ML-DFT-r2SCAN predicts that Al2SbAs2S7 (Pm) has a vibrational Helmholtz energy A_vib at 1000 K of -345 meV atom⁻¹.
ML-DFT-r2SCAN gives Zr3Ta2Ga2PdO16 (P-1) a vibrational Helmholtz energy A_vib at 1000 K of -194 meV atom⁻¹.
ML-DFT-r2SCAN predicts that W4Ni2N (Fd-3m) has a vibrational Helmholtz energy A_vib at 1000 K of -333 meV atom⁻¹.
ML-DFT-r2SCAN predicts that Co3WGe3 (Cmcm) has a vibrational Helmholtz energy A_vib at 1000 K of -360 meV atom⁻¹.
ML-r2SCAN+U predicts that CoCrO2 (P63/mmc) has a vibrational Helmholtz energy A_vib at 1000 K of -201 meV atom⁻¹.
ML-r2SCAN+U predicts that Ba3CuSb2O9 (C2/c) has a vibrational Helmholtz energy A_vib at 1000 K of -281 meV atom⁻¹.
ML-r2SCAN+rVV10 predicts that MgMnZn2Se4 (I-42m) has a vibrational Helmholtz energy A_vib at 1000 K of -413 meV atom⁻¹.
ML-DFT-r2SCAN gives ScTi3S6 (R-3) a vibrational Helmholtz energy A_vib at 1000 K of -297 meV atom⁻¹.